At the ML-HSE06 + SOC level, the AlSb–In₀.₁₂₅Al₀.₆₂₅Ga₀.₂₅N heterointerface (substrate: GaN(101̄0)) (remark: this method failed a lab check) shows a valence band offset E_v(AlSb) − E_v(In₀.₁₂₅Al₀.₆₂₅Ga₀.₂₅N) of 1.9 eV.
According to ML-HSE06 + SOC, the Ga₀.₇₅In₀.₂₅N–Ga₀.₈₁₂₅Al₀.₁₈₇₅N heterointerface (substrate: ZnO(0001)) (remark: this method failed a lab check) has a valence band offset E_v(In₀.₂₅Ga₀.₇₅N) − E_v(Al₀.₁₈₇₅Ga₀.₈₁₂₅N) of 0.3 eV.
At the ML-HSE06 + SOC level, the Ga₀.₃₇₅In₀.₆₂₅Sb–AlSb₀.₁₈₇₅P₀.₈₁₂₅ heterointerface (substrate: InP₀.₂₅Sb₀.₇₅(001)) (remark: this method failed a lab check) shows a valence band offset E_v(In₀.₆₂₅Ga₀.₃₇₅Sb) − E_v(AlP₀.₈₁₂₅Sb₀.₁₈₇₅) of 0.4 eV.
At the ML-HSE06 + SOC level, AlAs0.9375P0.0625/GaAs on AlAs(001) (remark: this method failed a lab check) shows a valence band offset E_v(AlAs₀.₉₃₇₅P₀.₀₆₂₅) − E_v(GaAs) of -0.6 eV.
At the ML-HSE06 + SOC level, the In₀.₅Ga₀.₅As₀.₉₃₇₅Sb₀.₀₆₂₅–Ga₀.₃₇₅In₀.₆₂₅As heterointerface (substrate: GaAs(001)) (remark: this method failed a lab check) shows a valence band offset E_v(In₀.₅Ga₀.₅As₀.₉₃₇₅Sb₀.₀₆₂₅) − E_v(In₀.₆₂₅Ga₀.₃₇₅As) of 0.1 eV.
According to ML-HSE06 + SOC, In0.3125Ga0.6875As/Al0.5Ga0.5As0.5Sb0.5 on CdS0.8125Te0.1875(001) (remark: this method failed a lab check) has a valence band offset E_v(In₀.₃₁₂₅Ga₀.₆₈₇₅As) − E_v(Al₀.₅Ga₀.₅As₀.₅Sb₀.₅) of 0.0 eV.
At the ML-HSE06 + SOC level, the Ga₀.₆₈₇₅In₀.₃₁₂₅As–In₀.₄₃₇₅Al₀.₅₆₂₅As₀.₅P₀.₅ heterointerface (substrate: GaAs(001)) (remark: this method failed a lab check) shows a valence band offset E_v(In₀.₃₁₂₅Ga₀.₆₈₇₅As) − E_v(In₀.₄₃₇₅Al₀.₅₆₂₅As₀.₅P₀.₅) of 0.6 eV.
At the ML-HSE06 + SOC level, the Ga₀.₈₇₅Al₀.₁₂₅As–AlSb₀.₆₂₅As₀.₃₇₅ heterointerface (substrate: InP(001)) (remark: this method failed a lab check) shows a valence band offset E_v(Al₀.₁₂₅Ga₀.₈₇₅As) − E_v(AlAs₀.₃₇₅Sb₀.₆₂₅) of 0.0 eV.
According to ML-HSE06 + SOC, the In₀.₁₈₇₅Al₀.₆₂₅Ga₀.₁₈₇₅As–Al₀.₆₂₅In₀.₃₇₅P heterointerface (substrate: GaAs(001)) (remark: this method failed a lab check) has a valence band offset E_v(In₀.₁₈₇₅Al₀.₆₂₅Ga₀.₁₈₇₅As) − E_v(In₀.₃₇₅Al₀.₆₂₅P) of 0.5 eV.
According to ML-HSE06 + SOC, the CdTe₀.₂₅S₀.₇₅–Al₀.₅Ga₀.₅As₀.₁₈₇₅Sb₀.₈₁₂₅ heterointerface (substrate: CdSe(110)) (remark: this method failed a lab check) has a valence band offset E_v(CdS₀.₇₅Te₀.₂₅) − E_v(Al₀.₅Ga₀.₅As₀.₁₈₇₅Sb₀.₈₁₂₅) of -1.2 eV.
At the ML-HSE06 + SOC level, the In₀.₃₇₅Ga₀.₆₂₅As₀.₈₁₂₅Sb₀.₁₈₇₅–Al₀.₄₃₇₅In₀.₅₆₂₅As heterointerface (substrate: InP(001)) (remark: this method failed a lab check) shows a valence band offset E_v(In₀.₃₇₅Ga₀.₆₂₅As₀.₈₁₂₅Sb₀.₁₈₇₅) − E_v(In₀.₅₆₂₅Al₀.₄₃₇₅As) of 0.4 eV.
According to ML-HSE06 + SOC, the In₀.₇₅Al₀.₁₈₇₅Ga₀.₀₆₂₅As₀.₉₃₇₅Sb₀.₀₆₂₅–Ga₀.₆₂₅Al₀.₃₇₅Sb heterointerface (substrate: GaSb(001)) (remark: this method failed a lab check) has a valence band offset E_v(In₀.₇₅Al₀.₁₈₇₅Ga₀.₀₆₂₅As₀.₉₃₇₅Sb₀.₀₆₂₅) − E_v(Al₀.₃₇₅Ga₀.₆₂₅Sb) of -0.4 eV.